Machine-learning estimates, not calculations

Q: What does estimated HSE06 give for the Co$_{i}$-Ni$_{i}$ complex in corundum (aluminum oxide) (remark: shallow levels aren't counted)?
A: The (2+/+) level's depth below the conduction band minimum is 4.3 eV.

Q: What does ML-predicted HSE06 give for the Al$_{As}$-F$_{i}$ complex in cubic aluminum arsenide (remark: shallow levels aren't counted)?
A: The (2+/+) level's depth below the conduction band minimum is 2.03 eV.

Task: estimate the estimated HSE06 result for the Ca$_{Si}$-Fe$_{Si}$ complex in β-silicon nitride (remark: shallow levels aren't counted).
Answer: (3-/4-) level's depth below the conduction band minimum 0.91 eV

Task: estimate the surrogate HSE06 result for the Fe$_{Be}$-In$_{Be}$ complex in bromellite (beryllia) (remark: shallow levels aren't counted).
Answer: (2-/3-) level's depth below the conduction band minimum 0.83 eV

Q: What does surrogate HSE06 give for the Ca$_{Si}$-F$_{i}$ complex in α-quartz silicon dioxide in P3$_{2}$21 (remark: shallow levels aren't counted)?
A: The (-/2-) level's depth below the conduction band minimum is 4.28 eV.

Q: What does estimated HSE06 give for the Cl$_{i}$-O$_{i}$ complex in cubic yttria in Ia$\bar{3}$ (remark: shallow levels aren't counted)?
A: The (-/2-) level's depth below the conduction band minimum is 2.76 eV.

Task: estimate the ML-estimated HSE06 result for the Zn$_{Si}$-Fe$_{i}$ complex in silicon-I (remark: shallow levels aren't counted).
Answer: donor ionization energy (+/0) 0.99 eV

Q: What does ML-HSE06 give for the C$_{Si}$-Fe$_{Hf}$ complex in hafnon (hafnium orthosilicate) (remark: shallow levels aren't counted)?
A: The (2+/+) level's depth below the conduction band minimum is 6.77 eV.

Q: What does ML-predicted HSE06 give for the As$_{Mg}$-Ca$_{Mg}$ complex in periclase (magnesia) (remark: shallow levels aren't counted)?
A: The (+/-) level's depth below the conduction band minimum is 1.7 eV.

Task: estimate the estimated HSE06 result for the Fe$_{Zn}$-In$_{Zn}$ complex in wurtzite zinc(II) oxide in P6$_{3}$mc (remark: shallow levels aren't counted).
Answer: (2+/+) level's depth below the conduction band minimum 1.22 eV

Task: estimate the surrogate HSE06 result for Hf on Ga's site next to Nb on Ga's site in wurtzite GaN in P63mc (remark: shallow levels aren't counted).
Answer: (3+/2+) level's depth below the conduction band minimum 1.64 eV

Q: What does ML-predicted HSE06 give for the Be$_{Zr}$-Fe$_{Zr}$ complex in m-zirconium dioxide (remark: shallow levels aren't counted)?
A: The (0/-) level's depth below the conduction band minimum is 3.89 eV.